Estimates, from a fitted model

Columns: ML-estimated atomic volume [Å^3]; ML-estimated bulk modulus B [GPa]; ML-estimated Debye temperature θ_D [kelvin]
C3HgLiN3O3 is 13.72 19.0 216
LaSeBr3O2 is 25.6 23.0 171
TlH4C6SCl3O3 is 15.08 12.0 195
monoclinic NH9PbBa5O2Se (P2_1, monoclinic) is 17.98 30.5 216
Re4Br8O9 is 23.4 13.8 143
tetragonal Yb0.92Eu0.08PS4 (I4_1/acd, tetragonal) is 23.0 38.9 243
GeSe0.8O0.2 is 23.0 30.5 209
tantalum iron fluoride Ta3FeF17 is 14.11 22.6 224
LiP2ZnBO8 is 10.84 67 529
Si15Ag11P22 is 18.35 85 355
CsGd(CO3)2 is 14.97 49.2 296
Ag0.04Na1.96Be2PbF8 (R-3m) is 12.07 47.6 331
CuSbOTe3 (P212121) is 25.7 31.4 178
KZrGeF7 is 15.39 28.3 263
calcium zinc gallium oxide Ca2ZnGa2O6 is 13.09 111 439
InAgSeS is 25.6 47.2 184
Li3SiAgO4 is 10.62 80 488
BaCe2Zn0.98Cd0.02S5 is 23.8 64 278
silver tin bismuth selenide AgSn0.65Bi0.35Se2 is 24.7 54 170
potassium sodium titanium fluoride KNaTiF6 is 15.16 28.9 331
lithium tantalum molybdenum oxide LiTaMoO6 is 11.44 109 443
MgCa2As2 is 25.3 46.6 327
FeSe3N3O is 21.0 16.6 188
Cr2Te3O9 is 14.58 42.1 315